Surrogate-model predictions

According to ML-HSE06, Ga on Al's site next to Se on N's site in wurtzite AlN [P63mc] has a binding energy (positive if they attract) (Fermi level at the conduction band's bottom) of 0.48 eV.

According to surrogate r2SCAN, Ni migration by the interstitial mechanism in InP [F-43m] (zinc-blende, charge 0) has a migration barrier of 0.73 eV.

According to ML-estimated HSE06, the Fe_i–F_i pair in low quartz (SiO2) has a binding energy (positive if they attract) (F_i(-1) + Fe_i(0) → F_i–Fe_i(-1)) of 0.44 eV.

At the ML-estimated HSE06 level, Ti on Hf's site next to interstitial Cu in HfO2 [Pca21] shows a binding energy (positive if they attract) (Ti_Hf(0) + Cu_i(+1) → Ti_Hf–Cu_i(+1)) of 0.45 eV.

According to ML-HSE06, the S_N–Hf_Si pair in beta-Si3N4 [No. 176] has a binding energy (positive if they attract) (Hf_Si(-2) + S_N(-1) → Hf_Si–S_N(-3)) of 0.38 eV.

According to ML-HSE06, the Mo_La–As_O pair in hexagonal La2O3 has a binding energy (positive if they attract) (As_O(0) + Mo_La(+1) → As_O–Mo_La(+1)) of 1.51 eV.

At the estimated HSE06 level, Li on In's site next to interstitial H in InGaZnO4 [P2/m] (an ordered alloy) shows a binding energy (positive if they attract) (Li_In(-2) + H_i(+1) → Li_In–H_i(-1)) of 1.55 eV.

According to ML-HSE06, the Na_i–Ag_Si pair in Si (remark: shallow levels aren't counted) has a transition level above valence band (+1/0) of 0.37 eV.

At the estimated HSE06 level, the Sn_Mo–In_Mo pair in 2H-MoS2 shows a binding energy (positive if they attract) (In_Mo(-1) + Sn_Mo(-1) → In_Mo–Sn_Mo(-2)) of -0.12 eV.

According to surrogate r2SCAN, Pt migration by the interstitial mechanism in CaF2 [Fm-3m] (fluorite-type, charge +2) has a migration barrier of 2.09 eV.

At the ML-predicted HSE06 level, the C_i–Ge_C pair in 4H-SiC shows a binding energy (positive if they attract) (Ge_C(0) + C_i(+2) → Ge_C–C_i(+2)) of 0.95 eV.

According to surrogate r2SCAN, Vac_Si-mediated Mn_Si diffusion in C54 TiSi2 [No. 70] has a migration barrier of 1.23 eV.

According to surrogate HSE06, Ba on Ga's site next to Mg on Ga's site in wurtzite GaN [P63mc] has a binding energy (positive if they attract) (Ba_Ga(-1) + Mg_Ga(-1) → Ba_Ga–Mg_Ga(-2)) of -0.35 eV.

According to ML-HSE06, the Li_i–W_Hf pair in HfZrO4 [No. 7] (ordered alloy phase) (remark: shallow levels aren't counted) has a transition level above valence band (0/-1) of 4.68 eV.

According to ML-HSE06, the Ti_Zn–C_Te pair in ZnTe (remark: shallow levels aren't counted) has a transition level above valence band (0/-1) of 1.08 eV.

At the ML-estimated HSE06 level, the H_i–Mo_In pair in bixbyite In2O3 [No. 206] shows a binding energy (positive if they attract) (Fermi level at mid-gap) of -0.93 eV.